Calculated results with some random noise added

At the approximate HSE06 level, C on O's site in alpha-Al2O3 (R-3c) (remark: C_O(+4) may not be converged) shows a transition level above valence band (+4/+3) of 1.08 eV.